Estimated by a model fitted to DFT

Ba on Hf's site next to La on Hf's site in monoclinic HfO2 was studied in estimated HSE06 (remark: shallow levels aren't counted), where its +1/0 level, VBM-referenced equals 0.48 eV.

N hopping via vacancies in SiC [F-43m] (3C, on C's site, paired with a vacancy of C, charge -2) was studied in ML-HSE06, where its migration energy equals 3.78 eV.